Sn(100) on MgF2(101) (rutile structure) by ML-r²SCAN+rVV10 with HSE06 band edges => n-type Schottky barrier height 3.1 eV
Cs3NaTe2 (space group #167) by ML-r²SCAN => optical dielectric constant calculated with r2SCAN 3.7